A fitted model's guesses for known or invented materials.

Rb2SeBr4Cl2 [I4/mmm] by ML-r2SCAN+rVV10 => electron effective mass 0.42 m_e
Sr4Ca3Al2O10 [P21/m] by ML-r2SCAN => electron effective mass 0.50 m_e
Tm10S19 [P42/n] by ML-r2SCAN => electron effective mass 0.37 m_e
Rb3AgSe2 [R-3c] by ML-r2SCAN+rVV10 => electron effective mass 0.38 m_e
Rb7InBr4F4 [R3m] by ML-r2SCAN => electron effective mass 1.32 m_e
CuYbF5 [C2/m] by ML-r2SCAN+rVV10 => electron effective mass 27.4 m_e
Mg2O(SeO4) [C2/c] by ML-r2SCAN => electron effective mass 0.56 m_e
Ra2CeUO6 [Fm-3m] by ML-r2SCAN+U => electron effective mass 3.6 m_e
CdZnBe2O4 [Pc] by ML-r2SCAN => electron effective mass 0.37 m_e
ZnNbO3F [P-1] by ML-r2SCAN => electron effective mass 3.2 m_e
CaTiF6 [R-3] by ML-r2SCAN => electron effective mass 20.5 m_e
GaTeI [P63/m] by ML-r2SCAN+rVV10 => electron effective mass 0.52 m_e
Ce2H2Br3F [P3m1] by ML-r2SCAN+rVV10 => electron effective mass 33 m_e
C12H8TiN4S2 [C2/c] by ML-r2SCAN+rVV10 => electron effective mass 6.2 m_e
Sr2BiAsO6 [P21] by ML-r2SCAN => electron effective mass 0.79 m_e
NaFr3H4 [I4/mmm] by ML-r2SCAN+rVV10 => electron effective mass 0.44 m_e
CsTm2TlTe4 [R-3m] by ML-r2SCAN, without spin-orbit coupling, over all directions => electron effective mass 0.58 m_e
Ag2(NO3)Cl [Pnma] by ML-r2SCAN => electron effective mass 1.64 m_e
C11H20AuFN2 [C2/c] by ML-r2SCAN+rVV10 => electron effective mass 2.33 m_e
MgTlPu2O8 [Cmmm] by ML-r2SCAN => electron effective mass 3.1 m_e
CaLuPH2 [P-1] by ML-r2SCAN => electron effective mass 0.41 m_e
Ra2CrTaO6 [Fm-3m] by ML-r2SCAN+U => electron effective mass 0.83 m_e
LaCS [C2/m] by ML-HSE06 with spin-orbit coupling where it matters, over all directions => electron effective mass 1.00 m_e
CoTi2O4 [P-1] by ML-r2SCAN+U => electron effective mass 3.0 m_e
C11H11AgN2O3S [P-1] by ML-r2SCAN+rVV10 => electron effective mass 5.4 m_e
Cs4Pb3Ge [P-43n] by ML-r2SCAN+rVV10 => electron effective mass 1.13 m_e
delta-phase Lu4Hf3O12 by ML-r2SCAN => electron effective mass 1.33 m_e
KTl2In3Se6 [C2/m] by ML-r2SCAN+rVV10 => electron effective mass 0.36 m_e
SnLaCuTeS2 [Cmcm] by ML-r2SCAN+rVV10 => electron effective mass 0.71 m_e
MgSnBr4 [P2/m] by ML-r2SCAN+rVV10 => electron effective mass 0.58 m_e
Eu2GeS4 [P21/m] by ML-r2SCAN+rVV10 => electron effective mass 0.67 m_e
Cu2CrNbO6 [P63/mmc] by ML-r2SCAN+U => electron effective mass 2.06 m_e